It is well established that the ML-estimated volume per atom of ScAgC is 13.46 Å³/atom.

In contrast, Pnma GdFeGe has an ML-estimated atomic volume Ω of 18.97 Å^3.

Example 2.3. BaH8SO8 (P2_1/c) has an ML-estimated atomic volume of 10.4 Å³.

Room-temperature ML-estimated volume per atom of TlTe5H9Rh2O12: 14.6 Å^3

SeHg2 -> ML-estimated volume per atom: 25.5 Å³

> what's the room-temperature ML-estimated volume per atom of AlAgH8I4N4?
18.10 Å³/atom

Ba5H5MnN3O6 / ML-estimated average volume per atom / 13.9 Å³

Recall that the ML-estimated mean atomic volume of HgS4N3F3 is 18.7 Å³.

The ML-estimated average volume per atom of F10HfPb3 is on the order of 14.23 Å³.

Answer: the room-temperature ML-estimated volume per atom of ZrTa2 is 20.1 Å³.

Hi all, just a reminder that the ML-estimated volume per atom of HoPd2Sn2 is 20.8 Å³.

At 300 K, NdV2Ag3O8 (space group Cc) has an ML-estimated volume per atom V₀ of 14.79 Å³/atom.

Room-temperature ML-estimated volume per atom V₀ of P2H5C2SO6: 10.20 Å³